{"compound": "(0001)-oriented rhombohedral InSiS surface", "space_group": "R-3m", "method": "ML-r²SCAN+D4", "ionization energy [eV]": 5.93}
{"compound": "(102)-oriented orthorhombic PtAs2 surface", "space_group": "Pbca", "method": "ML-r²SCAN+rVV10", "ionization energy [eV]": 5.22}
{"compound": "(010)-oriented monoclinic Cu2ZnSiSe3O surface", "space_group": "Pc", "method": "ML-r2SCAN", "ionization energy [eV]": 5.16}
{"compound": "(110)-oriented cubic Fr2AgInF6 surface", "space_group": "Fm-3m", "method": "ML-r2SCAN", "ionization energy [eV]": 6.28}